Formula & Space group & Case & Functional & Remark & Result \\
\hline
amorphous Al2Si2O7/Ge7Sn stack & - & - & ML-r2SCAN with hybrid band edges & a learned potential made the glass; this method failed a lab check & CBM of Al2Si2O7 relative to Ge7Sn 4.14 eV \\
BaSr8Ag3Ru4N4 & P4/mmm & - & ML-r2SCAN & - & estimated bandgap 0.00 eV \\
W (110)/LaAlO3 (11−20) (rhombohedral perovskite structure) interface & - & - & ML-r2SCAN+rVV10 with HSE06 band edges & - & n-type Schottky barrier height 1.37 eV \\
RbHoO2 (10-14) (R-3m) with a Mo2C (010) (Pbcn) overlayer & - & - & ML-r2SCAN+rVV10 & this method failed a lab check & separation work 1.51 J/m² \\
R-3m SrSn2As2(0001) on P42/mnm MgSb2O6(001), fit 2 & - & - & ML-r2SCAN+rVV10 with HSE06 band edges & this method failed a lab check & n-type Schottky barrier height 0.45 eV \\
Nb3Pb/InAs (110) Schottky junction & - & - & ML-r2SCAN with HSE06 band edges & this method failed a lab check & n-type Schottky barrier height -0.41 eV \\
a-SiO2/a-HfO2 (oxide layer: 75% La + 25% Ti) & - & - & ML-r2SCAN & a learned potential made the glass; this method failed a lab check; the HfO2 is largely crystalline & change in threshold voltage -0.496 V \\
PuMg2O2(SnO4) & Cmcm, #63 & (100)-oriented surface, from the bulk band edges & ML-r2SCAN & - & VBM depth below vacuum 5.66 eV \\